Estimated by a model fitted to DFT

wurtzite AlN, Sn-Be pair (Sn$_{\mathrm{Al}}$–Be$_{\mathrm{Al}}$) / ML-estimated HSE / binding energy (positive if they attract) (Be_Al(0) + Sn_Al(+1) → Be_Al–Sn_Al(+1)) 0.14 eV
HfO$_{2}$ in No. 29, P-B pair (P$_{\mathrm{O}}$–B$_{\mathrm{Hf}}$) / ML-HSE / binding energy (positive if they attract) (between neutral defects) 3.95 eV
zinc-blende SiGe, Be-B pair (Be$_{\mathrm{Ge}}$–B$_{\mathrm{Si}}$), compositionally ordered alloy / ML-predicted HSE / binding energy (positive if they attract) (B_Si(-1) + Be_Ge(-2) + h⁺ → B_Si–Be_Ge(-2)) -0.82 eV
CuAu-I ordered InGaAs2 in P-4m2, Mn on Ga's site next to interstitial C, an ordered alloy / ML-predicted HSE / binding energy (positive if they attract) (Mn_Ga(-1) + C_i(+1) → Mn_Ga–C_i(0)) 0.97 eV
zinc-blende InP, As-As pair (As$_{\mathrm{In}}$–As$_{\mathrm{In}}$) / ML-predicted HSE / binding energy (positive if they attract) (between neutral defects) 0.36 eV
hafnon (HfSiO$_{4}$), complex of vanadium at an interstitial site and a substitutional Sr impurity at the Hf site / ML-predicted HSE / binding energy (positive if they attract) (between neutral defects) 8.66 eV
diamond cubic Si in Fd-3m, Ag on Si's site next to interstitial Cu / ML-estimated HSE / binding energy (positive if they attract) (Ag_Si(-1) + Cu_i(+1) → Ag_Si–Cu_i(0)) 0.99 eV
alpha-Al$_{2}$O$_{3}$ in No. 167, Cl-Be pair (Cl$_{\mathrm{O}}$–Be$_{\mathrm{Al}}$) / surrogate HSE / binding energy (positive if they attract) (Fermi level at the conduction band's bottom) 0.9 eV
quartz-type GeO$_{2}$, N-Lu pair (N$_{\mathrm{i}}$–Lu$_{\mathrm{Ge}}$) / ML-estimated HSE / binding energy (positive if they attract) (Lu_Ge(-1) + N_i(-1) → Lu_Ge–N_i(-2)) -0.09 eV
2H-MoS2 in P63/mmc, Re on Mo's site next to Y on Mo's site / ML-estimated HSE / binding energy (positive if they attract) (Fermi level at the valence band's top) 0.53 eV
monoclinic Ga$_{2}$O$_{3}$, O-Be pair (O$_{\mathrm{i}}$–Be$_{\mathrm{Ga}}$) / ML-predicted HSE / binding energy (positive if they attract) (Be_Ga(-1) + O_i(0) → Be_Ga–O_i(-1)) 0.56 eV
cubic Sc2O3 in Ia-3, Al on Sc's site next to Y on Sc's site / ML-HSE / binding energy (positive if they attract) (Al_Sc(-1) + Y_Sc(0) → Al_Sc–Y_Sc(-1)) 0.18 eV
MgO in Fm-3m, Cd on Mg's site next to Ga on Mg's site / surrogate HSE / binding energy (positive if they attract) (Fermi level at the conduction band's bottom) 0.05 eV
zinc-blende GaAs in No. 216, N-C pair (N$_{\mathrm{i}}$–C$_{\mathrm{Ga}}$) / ML-estimated HSE / binding energy (positive if they attract) (C_Ga(+1) + N_i(-1) → C_Ga–N_i(0)) 1.67 eV
beta-SiC, Sc-C pair (Sc$_{\mathrm{C}}$–C$_{\mathrm{Si}}$) / surrogate HSE / binding energy (positive if they attract) (C_Si(0) + Sc_C(+2) → C_Si–Sc_C(+2)) 2.46 eV
2H-WSe$_{2}$, Na-C pair (Na$_{\mathrm{W}}$–C$_{\mathrm{Se}}$) / estimated HSE / binding energy (positive if they attract) (C_Se(0) + Na_W(0) → C_Se–Na_W(0)) 1.36 eV